# Values estimated by a neural network (not calculations)

Ta3Fe2WC (Fd-3m) / ML-r²SCAN, quasi-harmonic to first order / direction-averaged linear expansion coefficient α_L(300 K) computed with the r2SCAN functional 5.6 ×10⁻⁶ K⁻¹
Sn2MnCdO7 (Cmcm) / ML-r²SCAN, quasi-harmonic to first order / direction-averaged linear expansion coefficient α_L(300 K) computed with the r2SCAN functional 6.5 ×10⁻⁶ K⁻¹
ordered KCd2Sb1.5P0.5 (Fm-3m) / ML-r²SCAN+rVV10, quasi-harmonic to first order / direction-averaged linear expansion coefficient α_L(300 K) computed with the r2SCAN functional 18.6 ×10⁻⁶ K⁻¹
WB2 (Fddd) / ML-r²SCAN / average linear thermal expansivity at T = 300 K 5.0 ×10⁻⁶ K⁻¹